Learned estimates of DFT results (not simulated directly).

We ran ML-r2SCAN on V$_8$Ni$_2$Ge$_2$C$_4$S$_3$ (P$\bar{6}$m2) (remark: without LO-TO splitting) and found that its highest phonon wavenumber at q = 0 (without LO–TO splitting) is 664 cm-1.
When strontium metavanadate (P$\bar{1}$) is calculated with ML-r2SCAN (remark: without LO-TO splitting), the highest phonon wavenumber at q = 0 (without LO–TO splitting) is 963 cm-1.
When ZnLa<sub>2</sub>B<sub>2</sub>TeO<sub>6</sub> (No. 162) is calculated with ML-r2SCAN (remark: without LO-TO splitting), the highest phonon wavenumber at q = 0 (without LO–TO splitting) is 1326 cm-1.
When PuTh$_2$Co$_2$P$_3$Ir (P4mm) is calculated with ML-r2SCAN (remark: without LO-TO splitting), the highest phonon wavenumber at q = 0 (without LO–TO splitting) is 333 cm-1.
When KDyTe2 (R-3m) is calculated with ML-r2SCAN+rVV10 (remark: without LO-TO splitting), the highest phonon wavenumber at q = 0 (without LO–TO splitting) is 155 cm-1.
When AgCuPS4 (I-4) is calculated with ML-r2SCAN+rVV10 (remark: without LO-TO splitting), the highest phonon wavenumber at q = 0 (without LO–TO splitting) is 533 cm-1.
We ran ML-r2SCAN on Ga2MnS4 (C2/m) (remark: without LO-TO splitting) and found that its highest phonon wavenumber at q = 0 (without LO–TO splitting) is 390 cm-1.
We ran ML-r2SCAN on Be2GaRhO5 (Cmc21) (remark: without LO-TO splitting) and found that its highest phonon wavenumber at q = 0 (without LO–TO splitting) is 906 cm-1.
We ran ML-r2SCAN+rVV10 on Ba2Bi2O2Te3 (C2/m) (remark: without LO-TO splitting) and found that its highest phonon wavenumber at q = 0 (without LO–TO splitting) is 528 cm-1.
When CaPtTeO6 (P42nm) is calculated with ML-r2SCAN (remark: without LO-TO splitting), the highest phonon wavenumber at q = 0 (without LO–TO splitting) is 769 cm-1.
When Cs$_3$NaO (Pm$\bar{3}$m) is calculated with ML-r2SCAN+rVV10 (remark: without LO-TO splitting), the highest phonon wavenumber at q = 0 (without LO–TO splitting) is 220 cm-1.
When V$_3$P$_4$O$_{14}$ (P2$_1$/c) is calculated with ML-r2SCAN+U (remark: without LO-TO splitting), the highest phonon wavenumber at q = 0 (without LO–TO splitting) is 1223 cm-1.
We ran ML-r2SCAN on Nb$_{10}$Ge$_7$ (P$\bar{3}$1m) (remark: without LO-TO splitting) and found that its highest phonon wavenumber at q = 0 (without LO–TO splitting) is 319 cm-1.
When Ti$_2$V$_3$C$_4$ (C2/m) is calculated with ML-r2SCAN (remark: without LO-TO splitting), the highest phonon wavenumber at q = 0 (without LO–TO splitting) is 761 cm-1.
When LaSb$_5$O$_{12}$ (R$\bar{3}$m) is calculated with ML-r2SCAN+rVV10 (remark: without LO-TO splitting), the highest phonon wavenumber at q = 0 (without LO–TO splitting) is 804 cm-1.
When Bi$_2$SnO$_4$ (P2$_1$) is calculated with ML-r2SCAN+rVV10 (remark: without LO-TO splitting), the highest phonon wavenumber at q = 0 (without LO–TO splitting) is 607 cm-1.